All results below come from a machine-learned surrogate that estimates what the named method would give; none is a calculation or measurement. Some random noise has been added.

If surrogate r2SCAN meta-GGA is used for an interface between a-Dy0.9Si0.1O1.55 and SiGe(001) containing the palladium interstitial (remark: an idealized interface; a learned potential made the glass), the resulting segregation energy is 0.00 eV.
The surrogate r2SCAN+rVV10 value of the work of separation for Ru(0001) bonded to HfO2(001) (tetragonal zirconia structure) with 7.9 atoms/nm² of nitrogen in between (remark: this method failed a lab check: a work of adhesion's change between two substrates) is about 1.5 J/m2.
Note on the Ni(001)-on-TiO2-terminated SrTiO3(001) (cubic perovskite type) interface carrying carbon at an areal density of 6.6 nm^-2 (remark: this method failed a lab check: a work of adhesion's change between two substrates): relaxed separation energy per unit area with surrogate r2SCAN+rVV10 is about 1.3 J/m2.
Modelling the hydrogen interstitial at the Zr5Si3/Si(111) interface (remark: an idealized interface) with surrogate r2SCAN meta-GGA, one finds that the segregation energy (negative when the best interface site is more stable than a site inside the semiconductor) is about -2.0 eV.
Note on an extra titanium atom between lattice sites at the interface of a-La0.8Si0.2O1.6 on Si(001) (remark: an idealized interface; a learned potential made the glass): interfacial segregation energy with surrogate r2SCAN meta-GGA is 0.42 eV.
With exchange and correlation described by surrogate HSE06 hybrid DFT, the complex binding energy for neutral defects (positive means attraction) for interstitial H next to interstitial S in rutile SnO2 (P42/mnm) is 1.4 eV.
If you need the relaxed separation work for Al(001)/SrVO3(110) (cubic perovskite type) with boron at an areal density of 12.9 nm^-2 between film and substrate (remark: this method has passed no lab check, and failed one on pairs that react), surrogate r2SCAN+rVV10 gives 1.5 J/m2.
For CaF2(111) (fluorite type) coated with Co(0001), with an amount of carbon equivalent to 1/4 ML at the boundary (remark: this method failed a lab check: a work of adhesion's change between two substrates), the surrogate r2SCAN+rVV10 interfacial work of separation (both surfaces relaxed, impurity retained by the one that binds it more strongly) is 0.43 J/m2.
Question: For substitutional bismuth at the interface between NiSi and SiGe(001) (remark: an idealized interface), what is the interfacial segregation energy (energy at the preferred interface site, taking the semiconductor interior as zero) in surrogate r2SCAN meta-GGA? Answer: -1.1 eV.
